# Learned estimates of DFT results for known or invented materials (not calculations)

ML-r2SCAN+rVV10 run on In4Y2Bi5 [P-1] finished: abs. cross section per particle volume (small sphere in water, 700–1350 nm) = 3.29 μm²/μm³
ML-r2SCAN+U and HSE06 run on K3Ni2TaO6 [C2/m] finished: ε_ion = 8.4
ML-r²SCAN run on ZnHfFeAu [F-43m] finished: reflectivity at 450 nm = 46.5 %
ML-r2SCAN+rVV10 run on Ag2Sn2Bi3Te3Se4 [Cc] finished: reflectivity at 650 nm = 52.4 %
ML-r2SCAN+rVV10 run on Ru3Ge2Se [P21/c] finished: mass per unit volume = 9.7 g/cm^3
ML-r2SCAN+rVV10 run on Sr2Be [Pnma] finished: net magnetization = 0.002 Bohr magnetons per atom
ML-r2SCAN+SOC run on Sn(SO3)2 [P21/c] finished: spin-splitting coefficient αCB = 0.0000 eV Å
ML-r2SCAN+U+rVV10 run on Mg2NiWO6 [R3] finished: minimum lattice thermal conductivity = 1.60 W/mK
ML-r²SCAN run on Fe4CuAgRh6 [P6/mmm] finished: maximum plasma energy ħω_p = 4.86 eV
ML-r²SCAN run on RhCu5Ga2 [P4/mmm] finished: reflectance at the dip = 49.2 %
ML-r2SCAN+rVV10 run on C14H9BrO3S [Cm] finished: cohesion energy = 5.18 eV atom⁻¹
ML-r²SCAN run on Ba11In6O3 [I4/mcm] finished: vt = 1.81 km/s
ML-r²SCAN run on ZnSe2O7 [P21] finished: max. coupling kt² = 10.45 %
ML-r²SCAN run on La2Ni4AgSi3 [P-4m2] finished: spin-orbit-corrected formation energy per atom = -0.61 eV atom⁻¹
ML-r²SCAN run on NdRuS [P4/nmm] finished: vt = 2.60 km/s
ML-r²SCAN run on KY3SiS7 [P63] finished: highest thickness-shear piezoelectric coupling K² = 21.5 %
ML-r²SCAN run on YPd2Sn2 [I4/mmm] finished: reflectivity at 550 nm = 43.4 %
ML-r²SCAN run on NaOs2O6 [Fd-3m] finished: DOS at EF = 0.270 per eV per atom
ML-r²SCAN run on Cu3ZnS4 [I-42m] finished: cohesion energy = 3.54 eV atom⁻¹
ML-r2SCAN+rVV10 run on FrPbBiCl6 [P312], absolute temperature 300 K finished: frequency at which the normalised accumulated lattice thermal conductivity reaches 50% = 18.7 cm-1
ML-r²SCAN run on AgAuTeSe3 [P21/m] finished: Debye temp. (from avg. phonon frequency) = 230 K
ML-r²SCAN run on K3Mg3BeReC4O2 [P-1] finished: phonon band center = 375 cm-1
ML-r²SCAN run on NiRhPdIn [I-4m2] finished: colour parameter L* = 81.8
ML-r2SCAN+rVV10 run on P63/mmc C(0001) on Fm-3m PbS(100) finished: minimum distance across the interface d_min = 3.53 Å